Surrogate-model predictions

## tetragonal HfGeO4(112)/rhombohedral RbSmO2(0001) interface
ML-estimated r2SCAN+rVV10 results
W_sep: 0.69 J/m^2

## C2/m Pt3Si(11-1) on P4/nmm ThOTe(001)
ML-estimated r2SCAN+rVV10 results
remark: this method failed a lab check: work of separation
W_sep: 1.15 J/m^2

## orthorhombic Cu3Al(100)/cubic LiTl(110) interface
ML-estimated r2SCAN+rVV10 results
W_sep: 1.73 J/m^2

## tetragonal TiAl3(001)/tetragonal YSi2(001) interface
ML-estimated r2SCAN+rVV10 results
W_sep: 3.83 J/m^2

## hexagonal Ti2AlN(0001)/cubic LuMg(111) interface
ML-estimated r2SCAN+rVV10 results
W_sep: 2.79 J/m^2

## cubic ErMg(111)/cubic Co(111) interface
ML-estimated r2SCAN+rVV10 results
W_sep: 3.2 J/m^2

## rhombohedral Ti8C5(01-12)/hexagonal MgB2(10-11) interface
ML-estimated r2SCAN+rVV10 results
W_sep: 3.03 J/m^2

## hexagonal V2GaC(0001)/tetragonal TiAl(101) interface
ML-estimated r2SCAN+rVV10 results
W_sep: 5.15 J/m^2

## I4/mmm Pt2Si(112) on I4/mmm Ba2ZrO4(001)
ML-estimated r2SCAN+rVV10 results
remark: this method failed a lab check: work of separation
W_sep: 1.29 J/m^2

## CuZn(110) bonded to TiC(001)
ML-estimated r2SCAN+rVV10 results
remark: this method has passed no lab check, and failed one on pairs that react
W_sep: 2.26 J/m^2

## Fd-3m NdPt2(100) on P6/mmm ScB2(11-20)
ML-estimated r2SCAN+rVV10 results
W_sep: 3.65 J/m^2

## orthorhombic Ba2ZnSb2(010)/rhombohedral BaTiF6(10-10) interface
ML-estimated r2SCAN+rVV10 results
W_sep: 0.43 J/m^2

## hexagonal Cd(0001)/hexagonal RhTe(10-10) interface
ML-estimated r2SCAN+rVV10 results
W_sep: 1.01 J/m^2

## Fm-3m Ag(110) on P4/mmm BaNb4O6(100)
ML-estimated r2SCAN+rVV10 results
W_sep: 1.83 J/m^2

## hexagonal AuSn(0001)/cubic Si(111) interface
ML-estimated r2SCAN+rVV10 results
remark: this method failed a lab check: work of separation
W_sep: 2.4 J/m^2

## cubic TaN(100)/hexagonal AuSn(0001) interface
ML-estimated r2SCAN+rVV10 results
W_sep: 1.71 J/m^2

## cubic LaRh2(110)/hexagonal ScB2(10-11) interface
ML-estimated r2SCAN+rVV10 results
W_sep: 3.46 J/m^2

## Pt(001) bonded to SrO(110)
ML-estimated r2SCAN+rVV10 results
remark: this method failed a lab check: a work of adhesion's change between two substrates
W_sep: 1.71 J/m^2

## rhombohedral Sr2NI(10-14)/cubic TiPtGe(110) interface
ML-estimated r2SCAN+rVV10 results
W_sep: 1.64 J/m^2

## hexagonal YCu5(10-10)/tetragonal TaRu(101) interface
ML-estimated r2SCAN+rVV10 results
W_sep: 3.32 J/m^2

## Pm-3m TiRe(111) on Pnma Ca2Ge(100)
ML-estimated r2SCAN+rVV10 results
remark: this method failed a lab check: work of separation
W_sep: 2.23 J/m^2

## Cu(001) bonded to WB(110)
ML-estimated r2SCAN+rVV10 results
remark: this method has passed no lab check, and failed one on pairs that react
W_sep: 3.21 J/m^2

## orthorhombic Pd7Se4(110)/rhombohedral B6P(01-12) interface
ML-estimated r2SCAN+rVV10 results
remark: this method failed a lab check: work of separation
W_sep: 3.2 J/m^2

## Fm-3m AgBr(110) on Fd-3m Ge(110)
ML-estimated r2SCAN+rVV10 results
W_sep: 1.05 J/m^2